Estimated by a model fitted to DFT

According to ML-predicted HSE06, P on Ge's site next to interstitial N in diamond-cubic Ge (Fd-3m) has a binding energy (positive if they attract) (P_Ge(+1) + N_i(-1) → P_Ge–N_i(0)) of 0.91 eV.
At the ML-predicted HSE06 level, the (Li_i–Ge_Y) defect complex in C-type yttria shows a binding energy (positive if they attract) (between neutral defects) of 3.05 eV.